Estimates for ideal, clean interfaces

Crystal, Functional, Remark, Interface separation energy [J/m^2]
Pa-3 CuS2(100) on C2/m Al2O3(100), surrogate r²SCAN+rVV10, this method failed a lab check: work of separation, 0.39